Machine-learning estimates, not calculations

According to estimated HSE06, Be on the Hf site beside Al in place of one Hf atom in polar orthorhombic HfO2 (remark: shallow levels aren't counted) has a +1/0 ionization level above the VBM of 0.84 eV.